P_{Cd} in Cd₃ZnTe₄ in P6₃mc was studied in ML-r²SCAN with HSE06 band edges (remark: further charges may be stable), where its trap level Et − Ev (0/−) equals 1.35 eV.

N_{Se} in AgGaSe₂ in I4̄2d was studied in ML-HSE06 (remark: further charges may be stable), where its trap level Et − Ev (0/−) equals 0.12 eV.